{"compound": "SmBS3", "space_group": "Pna21", "method": "ML-r²SCAN shifted to the HSE06 gap", "remark": "4f levels left out", "estimated onset above band gap [eV]": 0.10}
{"compound": "Ce3(BO3)2I3", "space_group": "P63/m", "method": "ML-r²SCAN+U shifted to the HSE06 gap", "estimated onset above band gap [eV]": 0.23}
{"compound": "Mg4Nb2O9", "space_group": "P-3c1", "method": "ML-r²SCAN+U shifted to the HSE06 gap", "estimated onset above band gap [eV]": 0.11}
{"compound": "SrZn2(YO3)2", "space_group": "P212121", "method": "ML-r²SCAN shifted to the HSE06 gap", "estimated onset above band gap [eV]": 0.26}
{"compound": "TbTiO2N", "space_group": "R3m", "method": "ML-r²SCAN shifted to the HSE06 gap", "remark": "4f levels left out", "estimated onset above band gap [eV]": 0.23}
{"compound": "MoPoBr", "space_group": "F-43m", "method": "ML-r²SCAN shifted to the HSE06 gap", "estimated onset above band gap [eV]": 0.24}
{"compound": "Tl2TcI4Cl2", "space_group": "C2/m", "method": "ML-r²SCAN+rVV10 shifted to the HSE06 gap", "estimated onset above band gap [eV]": 0.25}
{"compound": "SrCaCdP2", "space_group": "Cmc21", "method": "ML-r²SCAN+rVV10 shifted to the HSE06 gap", "estimated onset above band gap [eV]": 0.32}